Estimates, from a fitted model

For each compound: ML-estimated bandgap [electronvolts]; ML-estimated melting point T_m [K]; ML-estimated atomic volume [Å³]; ML-estimated bulk modulus B [GPa]; ML-estimated shear modulus [GPa]
InCsTe2O6: 3.90 1145 17.81 35.3 20
Zn0.85Cd0.15Cr2Se4: 1.30 1504 21.0 78 32
Ni0.25Fe0.75O: 2.38 1769 9.95 158 58
Mn0.25Hg0.75S: 1.50 1047 23.8 53 16
MnRbCl3: 5.38 893 26.5 24.1 12
NOV: 1.30 1419 11.26 119 62
Hf0.66Zr0.34Se2: 1.05 1626 24.9 35.3 23
Co0.95Cu0.05Br: 1.88 864 22.1 23.4 11
Mg0.97Bi0.1Sc1.88O4: 5.05 2437 11.87 166 74
Tl2Se3: 1.08 645 28.1 22.2 9
SnNa2P2: 1.50 922 24.6 30.7 17
BiCuSBr2: 1.13 762 24.7 34.3 15
Ag2SnSe2.91S0.09: 0.84 920 26.9 41.3 11
Na2ZnGe2Te6: 1.09 749 31.1 20.7 9
La0.8Tb0.2F3: 8.60 1532 13.79 95 41
PbK2Cl6: 2.96 671 28.7 13.5 6.2
Tm2ZnSe4: 1.94 1687 26.0 62 26
GeTeO: 1.67 882 24.4 21.3 14
NaInS0.36Se1.64: 2.60 1088 23.9 40.1 21
ReSmNa2H12: 3.69 709 10.40 28.5 18
RbSbO2: 2.96 937 21.0 26.0 13
Fe0.7Co0.3As2: 0.19 1267 15.39 137 110
NiO0.15C0.85N2: 2.01 1291 10.09 106 54
AgNa0.1Cu1.9SbS4: 1.08 880 21.0 61 20